Properties predicted by machine learning for possibly hypothetical materials:

compound & space group & system & method & diffusion barrier [eV] \\
\hline
Na$_{14}$Fe$_{2}$O$_{9}$ & #147 & migration of the Na vacancy, ion charge: 1, path: the easiest & ML-HSE06 on a learned potential's paths & 0.49 \\
FeNaO$_{2}$ & #63 & migration of the Fe vacancy, ion charge: 2, path: the easiest & ML-r²SCAN on a learned potential's paths & 1.33 \\
InSc$_{3}$N$_{4}$ & #8 & Sc hopping between interstitial positions, ion charge: 3, path: the easiest & ML-r²SCAN on a learned potential's paths & 1.46 \\
K$_{2}$SCl$_{4}$ & #123 & Cl hopping between interstitial positions, ion charge: -1, path: the easiest & ML-HSE06 on a learned potential's paths & 0.52 \\
MgSiP$_{2}$ & #122 & migration of the Mg vacancy, ion charge: 2, path: the easiest & ML-r²SCAN on a learned potential's paths & 0.50 \\
Mg$_{2}$Cd$_{3}$ZnO$_{6}$ & #12 & migration of the O vacancy, ion charge: -2, path: the easiest & ML-r²SCAN on a learned potential's paths & 1.18 \\
Pb$_{3}$Ga$_{3}$Mg$_{2}$SbO$_{14}$ & #150 & Pb hopping between interstitial positions, ion charge: 2, path: the easiest & ML-HSE06 on a learned potential's paths & 0.45 \\
V$_{4}$Al$_{5}$ & #139 & migration of the Al vacancy, path: the easiest & ML-r²SCAN on a learned potential's paths & 0.61 \\